Formula, Method, Remark, Separation work [J/m^2]
BaTe2(101) [I4/mcm]/RbNdO2(0001) [R-3m] interface, ML-r²SCAN+rVV10, this method failed a lab check, 0.3
RbNdO2(0001) [R-3m]/Te(10-10) [P3121] interface, ML-r²SCAN+rVV10, this method failed a lab check, 0.3